Estimates for ideal, clean interfaces

## I41/amd YSi2(001) on Pnma LaScO3(001)
surrogate r2SCAN+rVV10 results
remark: this method failed a lab check: work of separation
work of separation (WoS): 1.29 J/m²

## Pt(110) (Fm-3m)/Ta3Al2C(110) (P4_132) interface
surrogate r2SCAN+rVV10 results
work of separation (WoS): 6.36 J/m²

## Pm-3n Nb3Pt(100) on P-3m1 La2O3(01-11)
surrogate r2SCAN+rVV10 results
remark: this method failed a lab check: work of separation
work of separation (WoS): 1.72 J/m²

## Pm-3m Rb3AuO(110) on Fd-3m La2Hf2O7(110)
surrogate r2SCAN+rVV10 results
work of separation (WoS): 1 J/m²

## TmIn3(111) (Pm-3m)/InGaO3(0001) (P6_3/mmc) interface
surrogate r2SCAN+rVV10 results
remark: this method failed a lab check: work of separation
work of separation (WoS): 1.73 J/m²

## SrN2O6(110) (Pa-3)/NdRhO3(100) (Pnma) interface
surrogate r2SCAN+rVV10 results
work of separation (WoS): 0.93 J/m²

## HoAs(100) (Fm-3m)/ZrS(001) (P4/nmm) interface
surrogate r2SCAN+rVV10 results
work of separation (WoS): 0.71 J/m²

## BaBr2(100) (Pnma)/InSe(0001) (R3m) interface
surrogate r2SCAN+rVV10 results
work of separation (WoS): 0.19 J/m²

## PdCu3(111) (Pm-3m)/TmTl(111) (Pm-3m) interface
surrogate r2SCAN+rVV10 results
work of separation (WoS): 2.66 J/m²

## Nb(110) deposited on La-terminated La2SiO5(010)
surrogate r2SCAN+rVV10 results
remark: this method failed a lab check: a work of adhesion's change between two substrates
interfacial cleavage energy: 1.5 J/m²

## TaB2(10-11) (P6/mmm)/ScSi(010) (Cmcm) interface
surrogate r2SCAN+rVV10 results
work of separation (WoS): 2.21 J/m²

## Fm-3m TiC(100) on Fm-3m CsF(100)
surrogate r2SCAN+rVV10 results
remark: this method failed a lab check: work of separation
work of separation (WoS): 0.48 J/m²

## Te(10-10) (P3_121)/NaRhO2(10-14) (R-3m) interface
surrogate r2SCAN+rVV10 results
work of separation (WoS): 0.96 J/m²

## Sc(0001) deposited on Si2N2O(010)
surrogate r2SCAN+rVV10 results
remark: this method failed its lab check
interfacial cleavage energy: 3.27 J/m²

## Ac(111) (Fm-3m)/VH2(111) (Fm-3m) interface
surrogate r2SCAN+rVV10 results
work of separation (WoS): 1.87 J/m²

## Bi2Ru2O7(111) (Fd-3m)/RbHoS2(0001) (R-3m) interface
surrogate r2SCAN+rVV10 results
remark: this method failed a lab check: work of separation
work of separation (WoS): 0.41 J/m²

## Fd-3m ZnAl2O4(110) on P-4m2 Ga2AsP(100) [zincblende (110)]
surrogate r2SCAN+rVV10 results
work of separation (WoS): 1.23 J/m²

## Al3Sc(111) deposited on C-terminated Ti3AlC(001)
surrogate r2SCAN+rVV10 results
remark: this method has passed no lab check, and failed one on pairs that react
interfacial cleavage energy: 2.69 J/m²

## Pm-3m NbRh3(111) on Pmc21 AlInN2(010) [wurtzite (10-10)]
surrogate r2SCAN+rVV10 results
remark: this method failed a lab check: work of separation
work of separation (WoS): 2.91 J/m²

## Pm-3m ScAl3(110) on Fm-3m CsF(100)
surrogate r2SCAN+rVV10 results
remark: this method failed a lab check: work of separation
work of separation (WoS): 0.69 J/m²

## R-3m CuFeO2(01-12) on I41/amd Mg2NF(001)
surrogate r2SCAN+rVV10 results
work of separation (WoS): 1.53 J/m²

## YSi(001) (Cmcm)/Al(111) (Fm-3m) interface
surrogate r2SCAN+rVV10 results
work of separation (WoS): 1.74 J/m²

## Fd-3m ZnCr2O4(100) on Fm-3m CoO(100)
surrogate r2SCAN+rVV10 results
work of separation (WoS): 1.49 J/m²

## MgMoN2(10-12) (P6_3/mmc)/CaSe(100) (Fm-3m) interface
surrogate r2SCAN+rVV10 results
work of separation (WoS): 0.69 J/m²

## Na(110) on LiCl(001) (rock salt structure)
surrogate r2SCAN+rVV10 results
remark: this method failed a lab check: a work of adhesion's change between two substrates
interfacial cleavage energy: 0.25 J/m²

## Ba(110) deposited on TaN-terminated ε-TaN-type TaN(0001)
surrogate r2SCAN+rVV10 results
remark: this method has passed no lab check, and failed one on pairs that react
interfacial cleavage energy: 2.62 J/m²

## La(001) deposited on CaWO4(001)
surrogate r2SCAN+rVV10 results
remark: this method failed a lab check: a work of adhesion's change between two substrates
interfacial cleavage energy: 1.17 J/m²

## TaB(001) (Cmcm)/Bi(0001) (R-3m) interface
surrogate r2SCAN+rVV10 results
work of separation (WoS): 1.64 J/m²

## R-3m LiPb(10-11) on Pnma Cr3C(001)
surrogate r2SCAN+rVV10 results
work of separation (WoS): 2.62 J/m²

## K(110) (Im-3m)/Os(0001) (P6_3/mmc) interface
surrogate r2SCAN+rVV10 results
work of separation (WoS): 1.35 J/m²

## Pt(100) (Fm-3m)/MgAl2O4(100) (Fd-3m) interface
surrogate r2SCAN+rVV10 results
remark: this method failed a lab check: work of separation
work of separation (WoS): 1.72 J/m²

## P-3m1 NiTe2(0001) on Fm-3m SrTe(100)
surrogate r2SCAN+rVV10 results
remark: this method failed a lab check: work of separation
work of separation (WoS): 0.43 J/m²